Estimated by a model fitted to DFT

Compound & Theory & Remark & Work of separation (WoS) [J m-2] \\
\hline
cubic YP(100)/TiO$_2$(100) [P4$_2$/mnm] & ML-predicted r2SCAN+rVV10 & this method failed a lab check: work of separation & 0.64 \\